Machine-learning estimates, not calculations

Compound, Method, Remark, Work of separation [J m-2]
Ta(110) (Im-3m) deposited on SrTiO3(110) (Pm-3m), surrogate r²SCAN+rVV10, this method failed a lab check: work of separation, 2.2
HfB12(110) (Fm-3m) deposited on Ti2O(0001) (P-3m1), surrogate r²SCAN+rVV10, -, 6.1